Surrogate-model predictions

| crystal | symmetry | case | method | E_b (isolated defects minus complex) for (Co_i-Na_i)²⁺ formed from Co_i⁺ + Na_i⁺ [eV] |
|---|---|---|---|---|
| monoclinic HfO2 | P21/c | interstitial Co next to interstitial Na | surrogate HSE06 | -0.07 |